# Estimates from a network trained on simulations for materials that may not exist (not first-principles results)

formula, space group, method, Debye temperature (Θ_D) [K]
orthorhombic Zr2Sc6Al2Ga3, Cmmm, ML-r2SCAN meta-GGA, 398